Learned estimates of DFT results for materials that may not exist (not calculations)

Calculations on amorphous Si98Mg2 oxynitride with 15% N with ML-r²SCAN (remark: a learned potential made the glass) yield a formation energy of -2.57 eV/atom.
Calculations on amorphous S-Sb-Si (13 at.% Sb and 8 at.% Si, balance S) with ML-r2SCAN+D3 (remark: a learned potential made the glass) yield a formation energy of -0.15 eV/atom.
Calculations on amorphous As-Se-Ge (45 at.% Se and 4 at.% Ge, balance As) with ML-r2SCAN+D3 (remark: a learned potential made the glass) yield a formation energy of 0.00 eV/atom.
Calculations on amorphous SiLaMgON (20.5 at.% Si, 14.2 at.% La, 4.7 at.% Mg, 47.9 at.% O and 12.7 at.% N) with ML-r²SCAN (remark: a learned potential made the glass) yield a formation energy of -2.83 eV/atom.
With ML-r2SCAN+D3, we obtain for amorphous Se-Te-Ga-Sb (24 at.% Te, 8 at.% Ga and 6 at.% Sb, balance Se) (remark: a learned potential made the glass) a formation energy of -0.07 eV/atom.
Calculations on amorphous GeAlON (31.5 at.% Ge, 6 at.% Al, 43.8 at.% O and 18.8 at.% N) with ML-r²SCAN (remark: a learned potential made the glass) yield a formation energy of -1.74 eV/atom.
With ML-r2SCAN+D3, we obtain for amorphous Ga-Se-Te-Sb (24 at.% Se, 21 at.% Te and 7 at.% Sb, balance Ga) (remark: a learned potential made the glass) a formation energy of -0.38 eV/atom.
Calculations on amorphous magnesium lanthanum silicon oxide (La/(Mg+La+Si) = 0.3, Si/(Mg+La+Si) = 0.24) with ML-r²SCAN (remark: a learned potential made the glass) yield a formation energy of -3.19 eV/atom.
Calculations on amorphous LaSiTiON (31.3 at.% La, 5.7 at.% Si, 3.7 at.% Ti, 46.9 at.% O and 12.5 at.% N) with ML-r²SCAN (remark: a learned potential made the glass) yield a formation energy of -2.95 eV/atom.
With ML-r²SCAN, we obtain for amorphous Al60Mg25Si15 oxide (remark: a learned potential made the glass) a formation energy of -3.04 eV/atom.
With ML-r2SCAN+D3, we obtain for amorphous Se-As-Te-Ga (31 at.% As, 18 at.% Te and 6 at.% Ga, balance Se) (remark: a learned potential made the glass) a formation energy of -0.06 eV/atom.
With ML-r²SCAN, we obtain for amorphous YSiAlON (17.4 at.% Y, 17.4 at.% Si, 4.7 at.% Al, 46 at.% O and 14.5 at.% N) (remark: a learned potential made the glass) a formation energy of -2.86 eV/atom.
With ML-r²SCAN, we obtain for amorphous Ta39Y30Si19Al12 oxide (remark: a learned potential made the glass) a formation energy of -3.22 eV/atom.
Calculations on amorphous MgSiTaON (23.1 at.% Mg, 14.9 at.% Si, 3.3 at.% Ta, 54 at.% O and 4.7 at.% N) with ML-r²SCAN (remark: a learned potential made the glass) yield a formation energy of -2.77 eV/atom.
Calculations on amorphous SiLaScON (22.4 at.% Si, 11.6 at.% La, 2.2 at.% Sc, 60.7 at.% O and 3.2 at.% N) with ML-r²SCAN (remark: a learned potential made the glass) yield a formation energy of -3.13 eV/atom.
With ML-r²SCAN, we obtain for amorphous Ti65Sb35 oxynitride with 33% N (remark: a learned potential made the glass) a formation energy of -1.81 eV/atom.
With ML-r²SCAN, we obtain for amorphous aluminum tantalum oxide (Ta/(Al+Ta) = 0.28) (remark: a learned potential made the glass) a formation energy of -3.06 eV/atom.
Calculations on amorphous GaLaAlON (23.3 at.% Ga, 10.6 at.% La, 8.5 at.% Al, 45.5 at.% O and 12.1 at.% N) with ML-r²SCAN (remark: a learned potential made the glass) yield a formation energy of -2.41 eV/atom.
With ML-r2SCAN+D3, we obtain for amorphous Ge28As13Te37Sb22 (remark: a learned potential made the glass) a formation energy of 0.05 eV/atom.
With ML-r2SCAN+D3, we obtain for amorphous Te-Ge-As-S (25 at.% Ge, 22 at.% As and 17 at.% S, balance Te) (remark: a learned potential made the glass) a formation energy of 0.01 eV/atom.
With ML-r2SCAN+D3, we obtain for amorphous Se-S-Ge-Si-Sb (32 at.% S, 13 at.% Ge, 12 at.% Si and 5 at.% Sb, balance Se) (remark: a learned potential made the glass) a formation energy of -0.31 eV/atom.
Calculations on amorphous S-Sb-Se-As (7 at.% Sb, 7 at.% Se and 5 at.% As, balance S) with ML-r2SCAN+D3 (remark: a learned potential made the glass) yield a formation energy of 0.02 eV/atom.
Calculations on amorphous Sb63Sc26Sr11 oxynitride with 31% N with ML-r²SCAN (remark: a learned potential made the glass) yield a formation energy of -1.75 eV/atom.
Calculations on amorphous As54Se46 with ML-r2SCAN+D3 (remark: a learned potential made the glass) yield a formation energy of 0.02 eV/atom.
Calculations on amorphous La50Si42Sc8 oxide with ML-r²SCAN (remark: a learned potential made the glass) yield a formation energy of -3.44 eV/atom.
With ML-r2SCAN+D3, we obtain for amorphous S-Ge-Te-Se (26 at.% Ge, 21 at.% Te and 5 at.% Se, balance S) (remark: a learned potential made the glass) a formation energy of -0.16 eV/atom.
Calculations on amorphous SiTiMgScON (22.5 at.% Si, 8.3 at.% Ti, 4.1 at.% Mg, 2.6 at.% Sc, 48.1 at.% O and 14.4 at.% N) with ML-r²SCAN (remark: a learned potential made the glass) yield a formation energy of -2.52 eV/atom.
Calculations on amorphous Si54Ta31Fe15 oxide with ML-r²SCAN (remark: a learned potential made the glass) yield a formation energy of -2.85 eV/atom.
With ML-r2SCAN+D3, we obtain for amorphous Te-Ge-Se-Sb (10 at.% Ge, 5 at.% Se and 3 at.% Sb, balance Te) (remark: a learned potential made the glass) a formation energy of 0.08 eV/atom.
With ML-r²SCAN, we obtain for amorphous Ti-doped SiO2 (23 cation % Ti) (remark: a learned potential made the glass) a formation energy of -2.94 eV/atom.
Calculations on amorphous silicon titanium magnesium oxide (Ti/(Si+Ti+Mg) = 0.34, Mg/(Si+Ti+Mg) = 0.23) with ML-r²SCAN (remark: a learned potential made the glass) yield a formation energy of -2.97 eV/atom.
Calculations on amorphous S-Sb-Ga-Te (14 at.% Sb, 6 at.% Ga and 6 at.% Te, balance S) with ML-r2SCAN+D3 (remark: a learned potential made the glass) yield a formation energy of -0.09 eV/atom.